Neural-network predictions for materials that may not exist:

Crystal & Symmetry & System & Method & Remark & Ionisation energy [eV] \\
\hline
(010) orthorhombic SiS₂ surface & Ibam, #72 & from the bulk band edges & ML-HSE & - & 6.9 \\
(110) tetragonal Tl₂PdF₅ surface & P4/mmm, #123 & from the bulk band edges & ML-HSE & - & 6.4 \\
(001) orthorhombic AlVF₅ surface & Immm, #71 & from the bulk band edges & ML-r²SCAN+U & - & 5.5 \\
(101̄) monoclinic K₅Cu₃O₄ surface & P2₁, #4 & from the bulk band edges & ML-r²SCAN+U & - & 2.2 \\
(0001) hexagonal Y₆Tl₄Pd₅O₂₅ surface & P6mm, #183 & from the bulk band edges & ML-r²SCAN & - & 6.3 \\
(1̄21) triclinic Li₃U₂Cd₆RhO₁₄ surface & P1, #1 & from the bulk band edges & ML-HSE & - & 5.3 \\
(010) triclinic Y₇Sc₂Si₂B₇O₂₈ surface & P1̄, #2 & from the bulk band edges & ML-HSE & - & 7.8 \\
(011) monoclinic BaBiAlO₄ surface & P2₁/m, #11 & from the bulk band edges & ML-r²SCAN & - & 5.3 \\
(100) tetragonal double perovskite Sr₂ZnWO₆ surface & - & from the bulk band edges & ML-HSE & - & 7.3 \\
(101) tetragonal AgBe₂GaS₄ surface & I4̄2m, #121 & from the bulk band edges & ML-HSE & - & 6.5 \\
(0001) trigonal CsRbSr₂PbAu₂ surface & P3, #143 & from the bulk band edges & ML-r²SCAN & - & 1.8 \\
P2O5 & P21/m & (001) surface, from the bulk band edges & ML-HSE & - & 10.9 \\
(001) triclinic Cs₂PaOBr₅ surface & P1̄, #2 & from the bulk band edges & ML-r²SCAN+rVV10 & - & 6.6 \\
(213̄) triclinic Ga₄Zr₃O₁₂ surface & P1̄, #2 & from the bulk band edges & ML-r²SCAN & - & 7.4 \\
(110) tetragonal Mg₂ZnN₂ surface & I4/mmm, #139 & from the bulk band edges & ML-HSE & - & 4.9 \\
(201) monoclinic Na₂LiGdI₆ surface & C2, #5 & from the bulk band edges & ML-HSE & - & 7.1 \\
LiErS2 & R-3m & (0001) surface, from the bulk band edges & ML-HSE & 4f levels left out & 5.1 \\
ZnMgS2 & Pmc21 & (110) surface, from the bulk band edges & ML-HSE & - & 7.0 \\
(202̄3) hexagonal Ca₃SbBO₃ surface & P6₃/mmc, #194 & from the bulk band edges & ML-HSE & - & 4.3 \\
ZnGeP2 & I-42d & (110) surface, from the bulk band edges & ML-HSE & - & 5.7 \\
(211) cubic AgInS₂ surface & I4̄3d, #220 & from the bulk band edges & ML-r²SCAN+rVV10 & - & 6.1 \\
Ba3Sc4O9 & P63/m & (10-10) surface, from the bulk band edges & ML-r²SCAN & - & 4.5 \\
B4As3P & Pmc21 & (011) surface, from the bulk band edges & ML-r²SCAN & - & 4.8 \\
(001) monoclinic C₄H₃BrClN₃ surface & P2₁/c, #14 & from the bulk band edges & ML-r²SCAN+rVV10 & - & 6.3 \\
(0001) rhombohedral MnPd₃O₈ surface & R3̄m, #166 & from the bulk band edges & ML-HSE & - & 8.6 \\
(110) tetragonal Pb₂GeTiO₆ surface & P4mm, #99 & from the bulk band edges & ML-r²SCAN & - & 5.8 \\
(110) tetragonal BeGeTeO₆ surface & P4₂nm, #102 & from the bulk band edges & ML-HSE & - & 9.5 \\
(101̄0) hexagonal Ba₃MgRu₂S₉ surface & P6₃/mmc, #194 & from the bulk band edges & ML-HSE & - & 4.4 \\
(100) olivine MgMnGeO₄ surface & - & from the bulk band edges & ML-HSE & - & 5.1 \\
(111̄) monoclinic Ca₅GeBr₁₂ surface & C2/m, #12 & from the bulk band edges & ML-HSE & - & 7.1 \\
(010) orthorhombic CsVO₃ surface & Pbcm, #57 & from the bulk band edges & ML-r²SCAN & - & 6.4 \\
(201̄) monoclinic CuMg₂O₃ surface & C2/m, #12 & from the bulk band edges & ML-HSE & - & 5.3 \\